ML-r²SCAN gives PdGeF6 [P21/c] (300 K) an isochoric heat capacity per unit volume of 2.68 MJ/(m³ K). ML-r²SCAN predicts that MnRhRu2 [P4/mmm] has a C66 of 178.1 GPa. ML-r2SCAN+rVV10 shifted to the HSE06 gap predicts that (O2)As(Cl2)F6 [P-1] has a birefringence in the long-wavelength limit of 0.65. ML-r²SCAN predicts that Ta3C [Pnma] has a visible light transmittance of a 10 nm film of 20.3 %.